Surrogate-model predictions for real and hypothetical materials

When a film of Pt3Rh on a-SiO2 is calculated with ML-r²SCAN (remark: a learned potential made the glass), the work per unit area to separate the interface without relaxation is 0.5 J/m^2.
We ran ML-r²SCAN on a film of crystalline Ni3Ti on a-HfO2, with 4.5 interfacial O atoms per nm² (remark: a learned potential made the glass) and found that its work per unit area to separate the interface without relaxation is 3.9 J/m^2.